- Ba0.5Pb0.5Zr0.5Sn0.5O3/PbHfxSn1−xO3 (x = 0.25) heterojunction on a (001) GdScO3 substrate: an ML model of a dielectric-dependent hybrid + SOC (remark: this method failed a lab check) barrier height for holes going from Ba0.5Pb0.5Zr0.5Sn0.5O3 to PbHf0.25Sn0.75O3 -0.18 eV